Surrogate-model predictions

the LiGaO2(100)–Pd(001) interface was studied in estimated r2SCAN+rVV10 (remark: this method failed a lab check: a work of adhesion's change between two substrates), where its separation work equals 1.81 J/m2.

Within estimated r2SCAN+rVV10, P-6m2 WC(10-10)/P4/nmm PrSF(001) (remark: this method failed a lab check: work of separation) is found to have an ideal work of separation (W_sep) of 1.46 J/m2.

Fm-3m RbBr(110)/Pn-3m Ag2O(110) was studied in estimated r2SCAN+rVV10, where its ideal work of separation (W_sep) equals 0.88 J/m2.

Within estimated r2SCAN+rVV10, Pm-3m YbHg(100)/P-6m2 WN(0001) is found to have an ideal work of separation (W_sep) of 4.75 J/m2.

Within estimated r2SCAN+rVV10, Im-3m Nb(111)/Pm-3m ZrRu(100) is found to have an ideal work of separation (W_sep) of 5.15 J/m2.

Fm-3m TaC(100)/P-3m1 Ta2C(0001) was studied in estimated r2SCAN+rVV10, where its ideal work of separation (W_sep) equals 4.08 J/m2.

Within estimated r2SCAN+rVV10, F-43m InAs(110)/F-43m LiZnN(110) is found to have an ideal work of separation (W_sep) of 0.74 J/m2.

Within estimated r2SCAN+rVV10, P4/mmm FeNi(001)/Imm2 Cu2GeTe3(121) is found to have an ideal work of separation (W_sep) of 1.99 J/m2.

Pm-3m LaZn(111)/I4/mmm Sr2TiO4(001) was studied in estimated r2SCAN+rVV10 (remark: this method failed a lab check: work of separation), where its ideal work of separation (W_sep) equals 0.96 J/m2.

R-3c Zr3O(11-23)/Fm-3m AgCl(110) was studied in estimated r2SCAN+rVV10 (remark: this method failed a lab check: work of separation), where its ideal work of separation (W_sep) equals 2.3 J/m2.

Within estimated r2SCAN+rVV10, Pm-3m ErMg(110)/I4/mmm La2O2Te(103) (remark: this method failed a lab check: work of separation) is found to have an ideal work of separation (W_sep) of 1.31 J/m2.

Within estimated r2SCAN+rVV10, Pnma SrNbO3(010)/P4/nmm PaAs2(001) is found to have an ideal work of separation (W_sep) of 1.87 J/m2.